Properties predicted by machine learning for known or invented materials (not first-principles results)

monoclinic CsCuTiSeS2 (space group P2_1, #4) by ML-HSE → estimated band gap 1.97 eV
orthorhombic Cs3Pu3Mo3Se3S11 (space group Pbcm, #57) by ML-HSE → estimated band gap 1.32 eV
cubic PtSiO (space group P2_13, #198) by ML-G0W0 with spin-orbit coupling → estimated band gap 1.66 eV
Sr4Ir3O10 (space group P21/c) by ML-HSE → estimated band gap 0.45 eV
monoclinic Cs2YReN4 (space group P2_1/m, #11) by ML-DD-r²SCANH → estimated band gap 3.61 eV
monoclinic NbWSeS3 (space group Pm, #6) by ML-HSE → estimated band gap 0.00 eV
CrZn3Ga8Sb12 (space group P1) by ML-HSE → estimated band gap 0.08 eV
triclinic Ra2Sr2Ti4S9O3 (space group P-1, #2) by ML-HSE → estimated band gap 1.89 eV
rhombohedral PaNb3O6 (space group R-3, #148) by ML-G0W0 with spin-orbit coupling → estimated band gap 1.28 eV
V2CoIrSi2 (space group Pmna) by ML-GW (G₀W₀@r²SCAN) → estimated band gap 0.29 eV
monoclinic YNbO4 (yttrium niobate) (space group C2/m, #12) by ML-HSE → estimated band gap 5.06 eV
monoclinic Na2CeBiSe4 (space group P2/m, #10) by ML-HSE → estimated band gap 2.13 eV
rhombohedral ordered Sr0.25Ca0.75O (space group R-3m, #166) by ML-HSE → estimated band gap 5.04 eV
cubic BaLu2O4 (space group Fd-3m, #227) by ML-HSE → estimated band gap 4.47 eV
rhombohedral KSbTe2 (space group R-3m, #166) by ML-HSE → estimated band gap 1.31 eV
triclinic Ti15Zn2H9AuN18 (space group P1, #1) by ML-HSE → estimated band gap 0.89 eV
tetragonal Cu3S2 (space group P-42_1m, #113) by ML-HSE → estimated band gap 0.00 eV
orthorhombic Ca2CdZn2S5 (space group Imm2, #44) by an ML model of an optimally tuned hybrid with spin-orbit coupling → estimated band gap 3.57 eV
tetragonal ordered Si0.4Ge0.6O2 (space group P4_12_12, #92) by ML-GW (G₀W₀@r²SCAN) → estimated band gap 7.37 eV
monoclinic Cs4InP2IrS12 (space group C2/m, #12) by ML-HSE → estimated band gap 2.77 eV
tetragonal Rb2Zn3Se4 (space group P4/ncc, #130) by an ML model of an optimally tuned hybrid with spin-orbit coupling → estimated band gap 3.57 eV
monoclinic Cs4CuAuTe2 (space group C2/m, #12) by ML-HSE → estimated band gap 2.01 eV
triclinic KAg3ZnSi2S7 (space group P1, #1) by ML-HSE → estimated band gap 2.74 eV
monoclinic Ba18Zr3Sn3SeO32 (space group Pc, #7) by ML-HSE → estimated band gap 3.90 eV